Q: What does ML-r2SCAN give for ZnMnCr4S8 (space group F-43m) (at T = 300 K)?
A: The median relaxation time τ of the heat carriers is 45 ps.

Task: estimate the ML-r2SCAN result for Zn4Ag3Sb3Ru3O20 (space group C2/c) (at T = 300 K).
Answer: median relaxation time τ of the heat carriers 8.2 ps